Neural-network predictions for materials that may not exist.

[ML-HSE] O7 P2 Si1 (space group P6_3/m, #176), N substitutional on O (N_O) (remark: further charges may be stable): trap level E_t − E_v (1+/0) = 0.8 eV
[ML-DD-RSH-CAM] TiSiO4 (space group F-43m), O vacancy (remark: further charges may be stable): trap level E_t − E_v (1+/0) = 4.4 eV
[ML-r²SCAN with HSE06 band edges] Si (space group P6_3/mmc, #194), interstitial H (H_i) (remark: further charges may be stable): trap level E_t − E_v (1+/0) = 0.5 eV
[ML-DD-RSH-CAM] Cd1 Cu2 S3 Se1 Si1 (space group Cm, #8), Cr substitutional on Cu (Cr_Cu) (remark: further charges may be stable): trap level E_t − E_v (1+/0) = 1.7 eV
[ML-HSE] BeIn2S4 (space group Pnma), interstitial Be (remark: further charges may be stable): trap level E_t − E_v (1+/0) = 2.4 eV
[ML-HSE] P2 Sr3 (space group Ia-3, #206), P vacancy (V_P) (remark: further charges may be stable): trap level E_t − E_v (1+/0) = 1.9 eV
[ML-r²SCAN with HSE06 band edges] Ge1 S4 Si1 (space group I-4, #82), S-on-Ge antisite defect (S_Ge) (remark: further charges may be stable): trap level E_t − E_v (1+/0) = 1.2 eV
[ML-r²SCAN+rVV10 with HSE06 band edges] Ag2 Ge3 Mg1 Sc2 Te9 (space group P1, #1), Sb substitutional on Te (Sb_Te) (remark: further charges may be stable): trap level E_t − E_v (1+/0) = 0.1 eV
[ML-r²SCAN with HSE06 band edges] Ca1 S4 Sc2 (space group Pnma, #62), Br substitutional on S (Br_S) (remark: further charges may be stable): trap level E_t − E_v (1+/0) = 2.2 eV
[ML-r²SCAN with HSE06 band edges] As1 O5 Ta1 (space group Cc, #9), Ta-on-As antisite defect (Ta_As) (remark: further charges may be stable): trap level E_t − E_v (1+/0) = 1.2 eV
[ML-r²SCAN with HSE06 band edges] Cd1 Hg2 S3 (space group Cmc2_1, #36), S-on-Cd antisite defect (S_Cd) (remark: further charges may be stable): trap level E_t − E_v (1+/0) = 0.6 eV
[ML-r²SCAN with HSE06 band edges] Mn3 Mo1 N4 (space group I-42m, #121), N-on-Mo antisite defect (N_Mo) (remark: further charges may be stable): trap level E_t − E_v (1+/0) = 0.9 eV
[ML-r²SCAN with HSE06 band edges] N3 Y1 Zn3 (space group P6_3/mmc, #194), O substitutional on N (O_N) (remark: further charges may be stable): trap level E_t − E_v (1+/0) = 1.9 eV
[ML-r²SCAN+rVV10 with HSE06 band edges] Mo1 Se6 W2 (space group P-6m2, #187), Re substitutional on W (Re_W) (remark: further charges may be stable): trap level E_t − E_v (1+/0) = 1.1 eV
[ML-r²SCAN with HSE06 band edges] B2O3 (space group R-3c), O vacancy (remark: further charges may be stable): trap level E_t − E_v (1+/0) = 3.1 eV
[ML-HSE] BaSr2As2 (space group P-3m1), Pd on As's site (remark: further charges may be stable): trap level E_t − E_v (1+/0) = 0.7 eV
[ML-r²SCAN+rVV10 with HSE06 band edges] Cd2ZrSe4 (space group I-4), Se on Cd's site (remark: further charges may be stable): trap level E_t − E_v (1+/0) = 0.6 eV
[ML-HSE] Se2 W1 (space group P6_3/mmc, #194), interstitial H (H_i) (remark: further charges may be stable): trap level E_t − E_v (1+/0) = 1.2 eV
[ML-r²SCAN with HSE06 band edges] Ruddlesden-Popper K3Zn2F7, S substitutional on F (S_F) (remark: further charges may be stable): trap level E_t − E_v (1+/0) = 1.8 eV
[ML-HSE] Cd2ZnS3 (space group Cc), interstitial Cd (remark: further charges may be stable): trap level E_t − E_v (1+/0) = 2.3 eV
[ML-HSE] Cu3VS4 (space group P-43m), Mg on Cu's site (remark: further charges may be stable): trap level E_t − E_v (1+/0) = 0.6 eV
[ML-HSE] Cd1 P1 Sb1 Sn1 (space group Cc, #9), O substitutional on Sb (O_Sb) (remark: further charges may be stable): trap level E_t − E_v (1+/0) = 0.4 eV
[ML-r²SCAN with HSE06 band edges] Cu1 Mg3 O4 (space group Cmmm, #65), Mg vacancy (V_Mg) (remark: further charges may be stable): trap level E_t − E_v (1+/0) = 0.5 eV
[ML-HSE] NiB48As8 (space group Cm), B vacancy (remark: further charges may be stable): trap level E_t − E_v (1+/0) = 0.4 eV
[ML-r²SCAN+rVV10 with HSE06 band edges] Ag1 Cu1 Sn1 Te4 Zn1 (space group I-4, #82), Mg substitutional on Cu (Mg_Cu) (remark: further charges may be stable): trap level E_t − E_v (1+/0) = 0.4 eV
[ML-r²SCAN with HSE06 band edges] Be1 Mn1 O3 (space group R-3c, #167), interstitial H (H_i) (remark: further charges may be stable): trap level E_t − E_v (1+/0) = 2.4 eV
[ML-DD-RSH-CAM] YBiTe3 (space group P21/m), Ga on Bi's site (remark: further charges may be stable): trap level E_t − E_v (1+/0) = 0.0 eV
[ML-HSE] C7H5Br2NS (space group P21/c), Al on C's site (remark: further charges may be stable): trap level E_t − E_v (1+/0) = 1.3 eV
[ML-HSE] B14 Ca1 Mg1 (space group Imma, #74), Mg vacancy (V_Mg) (remark: further charges may be stable): trap level E_t − E_v (1+/0) = 0.6 eV
[ML-HSE] Ba2MgAs2 (space group Cmc21), Se on As's site (remark: further charges may be stable): trap level E_t − E_v (1+/0) = 1.5 eV
[ML-DD-RSH-CAM] GaP (space group F-43m), interstitial Ga (remark: further charges may be stable): trap level E_t − E_v (1+/0) = 2.3 eV
[ML-r²SCAN with HSE06 band edges] O8 Si1 Zr3 (space group I-42m, #121), Nb substitutional on Zr (Nb_Zr) (remark: further charges may be stable): trap level E_t − E_v (1+/0) = 3.9 eV